Estimated by a model fitted to DFT

Compound  Functional  Remark  Interface separation energy [J/m^2]
LiB₃O₅(100) [Pna2₁] deposited on CdTe(110) [F-43m]  ML-r2SCAN+rVV10  -  0.4
IrO₂(100) [P4₂/mnm] deposited on ScNiBi(110) [F-43m]  ML-r2SCAN+rVV10  this method failed a lab check: work of separation  3.56